Estimates from a network trained on simulations for possibly hypothetical materials (not simulated directly)

With ML-r2SCAN, we obtain for GaBaNaSi2O7 in #11 (remark: without LO-TO splitting) a highest zone-center phonon of 1075 cm⁻¹.
Calculations on Lu(i) in Al3LuTe6 in #163 with ML-r²SCAN+rVV10 with HSE06 band edges (remark: further charges may be stable) yield a transition level above valence band (+1/0) of 2.08 eV.
Calculations on neutral Va(O) in magnesium ditantalate (MgTa2O6) in #60 (O-rich) with ML-HSE06 yield a formation energy of 6.35 eV.
Calculations on BaSeO3 in Pnma with ML-r²SCAN+rVV10 yield a mean lattice thermal conductivity with one isotope of each element at 300 K by the Boltzmann equation in r2SCAN of 2.45 W/(m K).
Calculations on ordered Sr0.5Ca0.5Ge2 in #71 with ML-r2SCAN yield a formation energy of -0.46 eV per atom.
With ML-r2SCAN, we obtain for amorphous HfSiO4 with a Mo3Au metal gate (remark: a learned potential made the glass; this method failed a lab check) an effective work function of 4.36 eV.
Calculations on PdGe on GaN(0001) with ML-r²SCAN with HSE06 band edges (remark: this method failed a lab check) yield an electron barrier of 1.21 eV.
Calculations on 37SiO2–33MgO–30ZrO2 glass (mol%) with ML-r2SCAN (remark: a learned potential made the glass) yield a static dielectric constant of 10.9.
Calculations on HfTiO in Cmmm with ML-PBEsol yield a formation energy of -1.84 eV per atom.
With ML-r2SCAN, we obtain for CdAu2La2 in #127 a shear modulus of 20.1 GPa.
Calculations on an isolated Mo impurity in aluminium (Al) with ML-r2SCAN yield a heat of solution from its element of -0.88 eV.
Calculations on the (111) surface of GdNbO4 in Pban with ML-r2SCAN yield a surface energy of 1.07 J/m².
Calculations on barium borophosphate (BaBPO5) in #152 with ML-r2SCAN yield an electronic permittivity of 2.77.
Calculations on VCdInBr6 in #149 with ML-r²SCAN+U+rVV10 yield a hole mass of 1.16 m_e.
Calculations on the (105) surface of Ag4Ca2Ba in #71 with an ML model of the study of adsorption in HSE06+D4 (starting from r²SCAN's structures) yield an adsorption energy of H by HSE06+D4 of -0.41 eV.
With ML-r²SCAN with HSE06 band edges, we obtain for Va(O) in MoCu2O6 in #136 (in the growth that favours it most) (remark: further charges may be stable) a formation energy with Fermi level in mid gap of 0.29 eV.